A fitted model's guesses for real and hypothetical materials (not first-principles results).

orthorhombic seleninyl difluoride (Immm, no. 71); ML-r2SCAN+rVV10 and HSE06; static permittivity: 8.1
(10-10) hexagonal Mn5Ru surface (P-62m, no. 189); ML-r2SCAN; surface energy: 1.84 J/m²
In0.3125Al0.6875As0.6875Sb0.3125/Hg0.1875Mg0.8125Se on InP(110); ML-HSE06 with spin–orbit coupling (remark: this method failed a lab check); electron barrier from the first layer into the second: -0.51 eV
monoclinic Hf2TaO5N (P21/c, no. 14); ML-r2SCAN+D4; mean lattice thermal conductivity with one isotope of each element at 300 K by the Boltzmann equation in r2SCAN: 7.2 W/(m K)